Surrogate-model predictions

Q: What does surrogate r2SCAN+rVV10 give for cobalt monosilicide (110) on a PdHg(110) substrate?
A: The work of separation is 2.4 J/m^2.

Task: estimate the surrogate r2SCAN+rVV10 result for Pt(111) on PbWO4(001) (scheelite structure) (remark: this method failed a lab check: a work of adhesion's change between two substrates).
Answer: work of separation 0.8 J/m^2

Q: What does surrogate r2SCAN+rVV10 give for PtAl(110) on a rubidium hexachlorostannate (110) substrate (remark: this method failed a lab check: work of separation)?
A: The work of separation is 0.9 J/m^2.

Q: What does surrogate r2SCAN+rVV10 give for magnesium iodide (0001) on a Bi2Te2S(0001) substrate?
A: The work of separation is 0.2 J/m^2.

Task: estimate the surrogate r2SCAN+rVV10 result for LaZn5(10-10) on a barium tungstate (001) substrate (remark: this method failed a lab check: work of separation).
Answer: work of separation 0.9 J/m^2

Q: What does surrogate r2SCAN+rVV10 give for P63/mmc Cr2AlC(0001) on I41/a BaWO4(101) (remark: this method failed a lab check: work of separation)?
A: The work of separation is 0.7 J/m^2.

Q: What does surrogate r2SCAN+rVV10 give for niobium diarsenide (001) on a potassium tetrachloropalladate(II) (111) substrate (remark: this method failed a lab check: work of separation)?
A: The work of separation is 1.6 J/m^2.

Task: estimate the surrogate r2SCAN+rVV10 result for potassium cuprate(III) (010) on a sodium oxide (111) substrate.
Answer: work of separation 0.5 J/m^2

Task: estimate the surrogate r2SCAN+rVV10 result for hexagonal lanthanum(0001) on a Co2AlSi2(0001) substrate.
Answer: work of separation 3.6 J/m^2

Q: What does surrogate r2SCAN+rVV10 give for Cmcm Pd3Te2(110) on Pnnm FeAs2(010) (remark: this method failed a lab check: work of separation)?
A: The work of separation is 1.6 J/m^2.

Q: What does surrogate r2SCAN+rVV10 give for thallium chloride (100) on a Sr3Ti2O7(001) substrate?
A: The work of separation is 0.4 J/m^2.

Task: estimate the surrogate r2SCAN+rVV10 result for hexagonal cadmium selenide (10-10) on a Rb2HgO2(110) substrate.
Answer: work of separation 0.5 J/m^2